Surrogate-model predictions

{"formula": "alpha-quartz GeO2", "case": "nearest-neighbour pair of O at an interstitial site and an interstitial Cr atom", "xc": "ML-predicted HSE06", "complex binding energy, Cr_i(+1) + O_i(0) → Cr_i–O_i(+1) [eV]": 2.06}
{"formula": "wurtzite GaN", "case": "Cd on Ga's site next to interstitial O", "xc": "surrogate HSE06", "reaction energy gain for Cd_Ga(-1) + O_i(-2) → Cd_Ga–O_i(-3) [eV]": -0.78}
{"formula": "4H-SiC", "case": "one Cl atom in place of a host C atom in the first coordination shell of the Na_i defect", "xc": "ML-estimated HSE06", "binding energy (positive if they attract) (Cl_C(-1) + Na_i(+1) + e⁻ → Cl_C–Na_i(-1)) [eV]": 1.15}
{"formula": "zinc-blende InP", "case": "complex of an empty P lattice site and a single Zr atom replacing In at nearest-neighbour separation", "xc": "ML-predicted HSE06", "binding energy in the neutral charge state [eV]": 0.87}
{"formula": "bulk 2H-MoS2", "case": "one Y atom in place of a host Mo atom paired with Se on the S sublattice at nearest-neighbour distance", "xc": "ML-predicted HSE06", "binding energy (positive if they attract) (Se_S(0) + Y_Mo(-2) → Se_S–Y_Mo(-2)) [eV]": -0.03}
{"formula": "bromellite (BeO)", "case": "Cl on O's site next to interstitial C", "xc": "surrogate HSE06", "binding energy of the +5 complex [eV]": -2.35}
{"formula": "baddeleyite-type HfO2", "case": "single C atom replacing Hf immediately neighbouring a single Fe atom replacing Hf", "xc": "ML-estimated HSE06", "association energy for C_Hf(0) + Fe_Hf(-2) → C_Hf–Fe_Hf(-2) [eV]": 0.63}
{"formula": "InGaZnO4", "sg": "P2/m", "case": "single Cr interstitial as a nearest neighbour of Ta occupying one Zn site, an ordered alloy", "xc": "ML-estimated HSE06", "complex binding energy with E_F at the conduction band's bottom [eV]": 0.55}
{"formula": "wurtzite AlN", "case": "extra Co atom between lattice sites with a single O atom replacing N as its nearest neighbour", "xc": "estimated HSE06", "binding energy (positive if they attract) (O_N(-1) + Co_i(0) → O_N–Co_i(-1)) [eV]": 1.2}
{"formula": "alpha-quartz SiO2", "sg": "P3221", "case": "Re_Si substitution next to a Cu interstitial", "xc": "surrogate HSE06", "binding energy of the 0 complex [eV]": 2.54}
{"formula": "baddeleyite (ZrO2)", "case": "vacancy of O next to interstitial Fe", "xc": "surrogate HSE06", "association energy for v_O(+2) + Fe_i(+2) → v_O–Fe_i(+4) [eV]": -0.21}
{"formula": "θ-Al2O3", "case": "B_Al-C_O complex", "xc": "estimated HSE06", "energy gain upon B_Al(0) + C_O(+2) → B_Al–C_O(+2) [eV]": 1.93}
{"formula": "In0.5Ga0.5As, with In and Ga in alternate (001) planes (the real alloy is mostly random)", "case": "first-neighbour pair formed by Zr occupying one In site and Re at a site normally held by In", "xc": "estimated HSE06", "binding energy for E_F pinned at the conduction band's bottom [eV]": 0.11}
{"formula": "bulk hexagonal BN", "case": "Be_B substitutional defect with one Se atom in place of a host N atom as its nearest neighbour", "xc": "ML-HSE06", "fixed-charge binding energy for Be_B(0) + Se_N(+1) → Be_B–Se_N(+1) [eV]": 1.4}
{"formula": "tetragonal rutile SnO2", "case": "Nb_Sn-Ta_Sn pair", "xc": "ML-estimated HSE06", "binding energy of the pair in charge state +2 [eV]": -0.22}
{"formula": "bixbyite In2O3", "case": "first-neighbour pair formed by C substituting for O and a single Na interstitial", "xc": "estimated HSE06", "binding energy (Fermi level at mid-gap) [eV]": -1.35}
{"formula": "Hf0.5Zr0.5O2 in hafnia's polar orthorhombic form, with Hf and Zr in alternate (001) planes", "case": "Y on Zr's site next to interstitial F", "xc": "ML-estimated HSE06", "binding energy for Y_Zr(-1) + F_i(-1) → Y_Zr–F_i(-2) [eV]": 0.23}
{"formula": "β-Si3N4", "case": "nearest-neighbor pair of substitutional O on the N sublattice and La replacing a Si atom", "xc": "ML-estimated HSE06", "binding energy associated with La_Si(-1) + O_N(-1) → La_Si–O_N(-2) [eV]": 0.6}
{"formula": "bixbyite Y2O3", "case": "Li_i-Na_i complex", "xc": "estimated HSE06", "binding energy for Li_i(0) + Na_i(0) → Li_i–Na_i(0) [eV]": 0.48}
{"formula": "orthorhombic Si2N2O", "case": "first-neighbour pair formed by Mg on the Si sublattice and a single Y atom replacing Si", "xc": "estimated HSE06", "binding energy (positive if they attract) (Mg_Si(-2) + Y_Si(-1) → Mg_Si–Y_Si(-3)) [eV]": -1.32}
{"formula": "β-Ga2O3", "case": "Fe_Ga substitution next to an extra, interstitial Mn atom", "xc": "ML-predicted HSE06", "charge-neutral pair binding energy [eV]": 0.63}
{"formula": "diamond", "case": "Ag at a C site next to Sn on the C site", "xc": "ML-predicted HSE06", "binding energy (positive if they attract) (Ag_C(0) + Sn_C(0) → Ag_C–Sn_C(0)) [eV]": 3.14}
{"formula": "2H-WS2", "case": "single Ti atom replacing W paired with the Cu-on-W substitution at nearest-neighbour distance", "xc": "ML-HSE06", "reaction energy gain for Cu_W(-1) + Ti_W(-1) → Cu_W–Ti_W(-2) [eV]": 0.09}
{"formula": "hexagonal La2O3", "case": "Al on La's site next to P on La's site", "xc": "ML-predicted HSE06", "binding energy associated with Al_La(-1) + P_La(-3) → Al_La–P_La(-4) [eV]": 0.29}